Predictions of a model fitted to DFT for materials that may not exist

| compound | symmetry | method | remark | result |
|---|---|---|---|---|
| β-AlGaO3/β-Ga2O3 heterostructure, pseudomorphic on β-Al2O3(−201) | - | an ML model of a dielectric-dependent hybrid + spin-orbit coupling | this method failed a lab check | valence-band offset (β-AlGaO3 minus β-Ga2O3) -0.23 eV |
| Mg2Pt3Au3 | Pmmm | ML-r2SCAN | - | plasma frequency ω_p 5.31 eV |
| Mg2Be4Al3C3N3 | P1 | ML-G0W0 with spin-orbit coupling | - | predicted bandgap 3.49 eV |
| Zr4PdAs | I422 | ML-r2SCAN | - | electron-phonon resistivity at 300 K 94 μΩ-cm |